Compound	Symmetry	System	Theory	Result
Na2 O3 Zn2	P4$_{3}$2$_{1}$2, no. 96	-	ML-r2SCAN meta-GGA	Tr(κ$_{L}$)/3 of the isotopically pure material at room temperature (BTE, r2SCAN functional) 3.6 W/m-K
Cd1 Se4 Zn3	I-42m, no. 121	temperature: 300	ML-r2SCAN meta-GGA	Tr(κ$_{L}$)/3 of the isotopically pure material at room temperature (BTE, r2SCAN functional) 8.4 W/m-K
Mo12 O34 S17 Sb6	P222$_{1}$, no. 17	at a temperature of 300 K	ML-r2SCAN meta-GGA	lattice thermal conductivity κ$_{l}$ in the absence of isotopic disorder 2.32 W/m-K
Zn2O(SO4)	C2/m	at 300 K	ML-r2SCAN meta-GGA	lattice thermal conductivity κ$_{l}$ in the absence of isotopic disorder 1.41 W/m-K